{"compound": "Rb3HBrCl", "space_group": "P21/m", "method": "ML-r2SCAN and r2SCAN+rVV10", "static dielectric constant": 5.1}
{"compound": "AlGaAs2 (001)–CaBi2 interface", "method": "ML-r2SCAN with HSE06 band edges", "remark": "this method failed a lab check", "electron barrier [eV]": 0.8}
{"compound": "Ga7AlAs8", "space_group": "F-43m", "method": "ML-r²SCAN", "mean lattice thermal conductivity with one isotope of each element at 300 K by the Boltzmann equation in r2SCAN [W/(m K)]": 36}
{"compound": "Th4Cu12GePb3O28", "space_group": "Pnma", "method": "ML-r²SCAN", "electron effective mass [electron masses]": 2.2}
{"compound": "amorphous Si5As10Sb24Se11S50 (at.%)", "method": "ML-r2SCAN+D3", "remark": "a learned potential made the glass", "predicted gap without tail states [eV]": 1.9}
{"compound": "Ga2O3", "space_group": "C2/m", "system": "Ti-on-Ga substitution", "method": "ML-PBE0", "remark": "further charges may be stable", "transition level above valence band (+1/0) [eV]": 3.8}
{"compound": "InCrIrO6", "space_group": "P-31c", "system": "at 300 K", "method": "ML-r2SCAN+U", "isotopically pure lattice thermal conductivity [W/(m K)]": 12}
{"compound": "β-Ga2O3/β-Al0.25In0.5Ga1.25O3 on β-Al0.5Ga1.5O3(010)", "method": "an ML model of a dielectric-dependent hybrid+SOC", "remark": "this method failed a lab check", "hole barrier from the first layer into the second [eV]": -0.2}